# Estimates from a network trained on simulations (not calculations)

| Formula | Space group | System | Functional | Remark | Result |
|---|---|---|---|---|---|
| barium iron oxide Ba3Fe2O9 | R-3c, #167 | - | ML-r2SCAN | - | shear modulus G 35.7 GPa |
| 3C-SiC(110)/CaAu5 interface | - | - | ML-r2SCAN | - | interfacial energy per unit area (γ_int) 1.79 J m-2 |
| a-Si24.7Y15.1O36.1N24.1 | - | - | ML-r2SCAN+rVV10 | a learned potential made the glass | tensile modulus 125 GPa |
| SeGe7C12 | P4_3, #78 | - | ML-r2SCAN | - | static dielectric constant κ 11.9 |
| CuZnAlS3 | Cm | - | ML-HSE06 | - | ΔHf -0.95 eV per atom |
| film of amorphous TmN on InP | - | - | ML-r2SCAN with hybrid band edges | a learned potential made the glass; this method failed a lab check; 4f levels left out | conduction-band offset ΔEc (TmN relative to InP) 0.93 eV |
| Rh(111) on an O-ended PdCoO2(0001) substrate | - | - | ML-r2SCAN+rVV10 | this method failed a lab check | interfacial work of separation 3.14 J m-2 |
| LiCoB4 | Pbam | Co and B on each other's sites, charge: 0 | ML-r2SCAN | - | formation energy of a pair of neighbouring anti-site defects 2.80 eV |
| AlGaSb (68.75% Al)/In0.375Al0.625As0.8125P0.1875 interface on InAs(110) | - | - | ML-HSE06 with spin–orbit coupling | this method failed a lab check | hole barrier from Al0.6875Ga0.3125Sb into In0.375Al0.625As0.8125P0.1875 0.56 eV |
| Tb2C3N6 | R-3c, #167 | - | ML-r2SCANh | 4f levels left out | predicted electronic band gap 5.11 eV |
| amorphous Ge33P8Te34Se25 | - | - | ML-r2SCAN+rVV10 | a learned potential made the glass | E_form -0.01 eV per atom |
| Gd3Si5 on 3C-SiC(001) | - | - | ML-r2SCAN with HSE06 band edges | this method failed a lab check; 4f levels left out | φBn 0.28 eV |
| intermetallic Hf4PdCu | I422, #97 | (1 0 0) surface plane | ML-r2SCAN | - | specific surface energy 2.02 J m-2 |
| Rh2Cu3Ga17Y3Ba2 | C2/m, #12 | - | ML-r2SCAN | - | room-temperature resistivity 36.1 μΩ-cm |
| AgCaSr3Ge3Se12 | Pbam, #55 | - | ML-r2SCAN+rVV10 | - | bulk modulus B 39.9 GPa |
| monoclinic CuAl(001)/tetragonal Bi2O2Se(101) interface, coincidence cell 2 | - | - | ML-r2SCAN+rVV10 | this method failed a lab check | interfacial work of separation 1.45 J m-2 |